Estimates, from a fitted model

For each compound: ML-estimated melting point [kelvin]; ML-estimated shear modulus [gigapascals]; ML-estimated bulk modulus [GPa]
Ca4Nb2O9: 2262 67 128
K2Pt5: 1505 47 117
Fe4Al13: 1346 75 110
NdMo6: 2171 72 188
H4MgSr: 1032 32 44.0
Rb2Pd3S4: 1102 10 24.3
BaNd6Ta2SiO17: 2213 65 132
Cs3Dy2I9: 1037 6.6 11.9